# Neural-network predictions for known or invented materials

## K3Cd2HF6 (I4/mmm, no. 139)
ML-r²SCAN results
valence-band separation E_v1 − E_v2: 1.670 eV